{"compound": "Sm₃SbO₆", "space_group": "R3̄", "system": "neutral missing O atom (v_O), O-rich", "method": "ML-r²SCAN", "E_f (unrelaxed) [eV]": 5.6}